Surrogate-model predictions:

When non-crystalline Fe₀.₂₈Co₀.₂₇Ta₀.₀₈B₀.₃₇ is calculated with ML-r²SCAN (remark: a learned potential made the glass), the formation energy is -0.08 eV/atom. We ran ML-r²SCAN on non-crystalline Co₀.₆₆Ta₀.₁₄Mo₀.₀₃B₀.₁₇ (remark: a learned potential made the glass) and found that its formation energy is 0.00 eV/atom. We ran ML-r²SCAN+rVV10 on Al₀.₈₁Na₀.₁₅Hf₀.₀₄O₁.₃₇ glass (remark: a learned potential made the glass) and found that its formation energy is -3.16 eV/atom. When amorphous Ta83B17 oxide is calculated with ML-r²SCAN+rVV10 (remark: a learned potential made the glass), the formation energy is -2.94 eV/atom. When amorphous Bi54Te41Ni5 oxide is calculated with ML-r²SCAN+rVV10 (remark: a learned potential made the glass), the formation energy is -1.25 eV/atom. We ran ML-r²SCAN+rVV10 on Si₀.₆₆Sc₀.₃₄O₁.₈₃ glass (remark: a learned potential made the glass) and found that its formation energy is -3.21 eV/atom. We ran ML-r²SCAN+rVV10 on amorphous C45B36W19 at 3.289 g/cm³ (remark: a learned potential made the glass) and found that its formation energy is 0.41 eV/atom. When amorphous Cu68C26N6 at 2.525 g/cm³ is calculated with ML-r²SCAN+rVV10 (remark: a learned potential made the glass), the formation energy is 0.44 eV/atom.